Estimates, from a fitted model

For each compound: ML-estimated thermal conductivity [W/m·K]; ML-estimated volume per atom [Å³]; ML-estimated heat of formation [eV/atom]; ML-estimated Debye temperature [kelvin]; ML-estimated Young's modulus [GPa]
Sm2S2Se = 2.59 25.2 -2.38 268 86
FeS4Ta2 = 3.17 17.03 -1.09 305 140
MgFPbAsS3 (P4/nmm) = 0.86 21.9 -1.12 228 46.4
CsEu2YW2O11 = 2.56 14.59 -3.05 346 141
LiIn0.92Ga0.08S2 = 5.00 22.2 -1.10 291 46.5
RbBiTe2 = 0.68 38.0 -0.61 157 38.9
CsSc2Ag3Te5 = 0.53 29.3 -0.89 165 43.2
Cd0.71Mn0.29Te = 1.79 32.9 -0.50 157 35.5
Na2HfTeO6 = 3.46 11.85 -2.33 527 215
CePd2Bi = 7.9 21.7 -0.82 169 75
Hg0.99Be0.01S = 0.95 24.1 -0.27 141 35.4
Hf5AgSb3 = 8.5 20.9 -0.58 255 160
BaAg2SnTe4 = 0.480 32.8 -0.64 142 33.0
MgSiN2Yb0.0196Bi0.0004O0.03 = 18.4 10.74 -1.42 865 269
ZnTe0.3Se0.7 = 6.3 24.1 -0.78 259 72
Ca4ErB3Se10 = 1.03 24.1 -1.33 229 48.1
La3TaO7 = 1.32 14.93 -3.68 404 177
SrHf(BO3)2 = 4.74 12.01 -3.25 451 136
Cu0.99Co0.01MnSb = 3.27 19.03 -0.10 264 87
ordered Ba0.75Sr0.25O = 1.56 20.1 -2.89 307 102
Be0.45Mg2.55Sb2 = 2.17 25.2 -0.41 249 49.1
CBr2 = 2.75 27.3 0.12 125 12.7
VSc3Te2 = 3.34 22.3 -0.95 274 104
NdCrHO5 = 2.05 12.65 -2.34 354 77
Sm4Si3O12 = 2.00 12.69 -3.63 459 166
CdNi3 = 31.2 12.91 -0.01 315 144
Na12As4Te13 = 0.67 31.0 -0.68 151 18.5
Fe5Cu3Se6S2 = 4.52 20.2 -0.39 236 53
Mg6HoP2Ag10N3O11 = 1.16 13.43 -1.53 324 106
InOsI4 = 0.78 36.5 -0.32 114 22.7
HfS5 (Cmcm) = 6.0 22.1 -0.91 203 38.2
Y2V2Sb2S4O7 = 2.14 17.21 -2.12 314 71